Machine-learning estimates, not calculations

At the ML-r2SCAN+rVV10 level, monoclinic gallium(III) selenide (010) with a CsCl-type PrCd(110) overlayer (remark: this method failed a lab check: work of separation) shows a work of interfacial separation of 1.8 J/m2.
According to ML-r2SCAN+rVV10, Ni(111) on TaSi2(10−11) (C40 structure) (remark: this method has passed no lab check, and failed one on pairs that react) has a work of separation (WoS) of 4.2 J/m2.
At the ML-r2SCAN+rVV10 level, rhombohedral bismuth selenide (0001) with a L21 Co2FeAl(111) overlayer (remark: this method failed a lab check: work of separation) shows a work of interfacial separation of 1.7 J/m2.
At the ML-r2SCAN+rVV10 level, cubic cadmium fluoride (110) with a tetragonal CoPt(100) overlayer (remark: this method failed a lab check: work of separation) shows a work of interfacial separation of 1.7 J/m2.
At the ML-r2SCAN+rVV10 level, L12 VIr3(100) with a bcc niobium(100) overlayer shows a work of interfacial separation of 5.3 J/m2.
According to ML-r2SCAN+rVV10, bcc niobium(100) with a cubic SrHg(100) overlayer has a work of interfacial separation of 2.3 J/m2.
At the ML-r2SCAN+rVV10 level, Cmcm ZrSi(111) on C2/c Pd5B2(100) shows a work of interfacial separation of 3.4 J/m2.
According to ML-r2SCAN+rVV10, trigonal SrMg2N2(0001) with a C15 LuIr2(111) overlayer (remark: this method failed a lab check: work of separation) has a work of interfacial separation of 2 J/m2.
According to ML-r2SCAN+rVV10, cubic cesium lead bromide (100) with a fcc cobalt(111) overlayer (remark: this method failed a lab check: work of separation) has a work of interfacial separation of 1.1 J/m2.
According to ML-r2SCAN+rVV10, cubic LaPb3(100) with a cubic PtAl(111) overlayer has a work of interfacial separation of 2.5 J/m2.
According to ML-r2SCAN+rVV10, fcc aluminum(111) with a hexagonal molybdenum monocarbide (11-20) overlayer has a work of interfacial separation of 3.8 J/m2.
At the ML-r2SCAN+rVV10 level, cubic gallium arsenide (110) with an orthorhombic Ba2ZnAs2(010) overlayer shows a work of interfacial separation of 0.6 J/m2.
At the ML-r2SCAN+rVV10 level, rock-salt lanthanum bismuthide (100) with a CsCl-type NdZn(100) overlayer shows a work of interfacial separation of 1.5 J/m2.
At the ML-r2SCAN+rVV10 level, hexagonal manganese telluride (10-12) with a hexagonal cadmium sulfide (10-10) overlayer shows a work of interfacial separation of 0.7 J/m2.
According to ML-r2SCAN+rVV10, R-3m SrCN2(01-12) on Pm-3m Ca3PN(110) has a work of interfacial separation of 0.8 J/m2.
At the ML-r2SCAN+rVV10 level, P212121 BaGeO3(001) on P42/mnm MnO2(100) shows a work of interfacial separation of 1.1 J/m2.
At the ML-r2SCAN+rVV10 level, rhombohedral Ge4As2Te7(0001) with a 1T-PdTe2(0001) overlayer (remark: this method failed a lab check: work of separation) shows a work of interfacial separation of 0.5 J/m2.
At the ML-r2SCAN+rVV10 level, L12 ThRh3(100) with a cubic lanthanum antimonide (100) overlayer shows a work of interfacial separation of 3 J/m2.
According to ML-r2SCAN+rVV10, Im-3m Cr(100) on R-3m LaCuO2(01-12) (remark: this method failed a lab check: work of separation) has a work of interfacial separation of 1.7 J/m2.
According to ML-r2SCAN+rVV10, trigonal calcium magnesium nitride (0001) with a cubic SrMg(111) overlayer (remark: this method failed a lab check: work of separation) has a work of interfacial separation of 1 J/m2.
At the ML-r2SCAN+rVV10 level, an AgMg(110)/strontium oxide (110) (rock salt structure) stack (remark: this method failed a lab check: a work of adhesion's change between two substrates) shows a work of separation (WoS) of 1.4 J/m2.
At the ML-r2SCAN+rVV10 level, cubic ZrIr3(111) with an α2-Ti3Al(0001) overlayer shows a work of interfacial separation of 5.7 J/m2.
At the ML-r2SCAN+rVV10 level, Fm-3m K2S(111) on R-3c Ga2O3(0001) shows a work of interfacial separation of 1.5 J/m2.
According to ML-r2SCAN+rVV10, bcc tantalum(110) with a Heusler Co2FeSi(100) overlayer has a work of interfacial separation of 4.9 J/m2.